Estimates from a network trained on simulations for possibly hypothetical materials.

ML-r2SCAN+rVV10 predicts that Au(111) on Ta2O5(110) (B-type pentoxide structure) (remark: this method failed a lab check) has a work of separation of 0.74 J m⁻².

ML-r2SCAN+rVV10 gives Pt(001) bonded to ζ-Fe2N-structured Mo$_{2}$C(111) (remark: this method failed a lab check) a work of separation of 4.45 J m⁻².

ML-r2SCAN+rVV10 gives K(110) bonded to berlinite-structured AlPO$_{4}$(10$\bar{1}$2) (remark: this method failed a lab check) a work of separation of 0.52 J m⁻².

ML-r2SCAN+rVV10 gives V(110) bonded to zinc blende-structured BP(110) (remark: this method failed a lab check) a work of separation of 4.01 J m⁻².

ML-r2SCAN+rVV10 gives Al(111) bonded to FeB-structured TiSi(210) (remark: this method failed a lab check) a work of separation of 2.18 J m⁻².

ML-r2SCAN+rVV10 predicts that K(110) bonded to rutile-structured MgF$_{2}$(110) (remark: this method failed a lab check) has a work of separation of 0.44 J m⁻².

ML-r2SCAN+rVV10 predicts that CoAl(110) bonded to ilmenite-structured ZnTiO$_{3}$(0001) (remark: this method failed a lab check) has a work of separation of 1.19 J m⁻².

ML-r2SCAN+rVV10 gives Tl(0001) bonded to CuAl2-structured Mo$_{2}$B(101) (remark: this method failed a lab check) a work of separation of 2.12 J m⁻².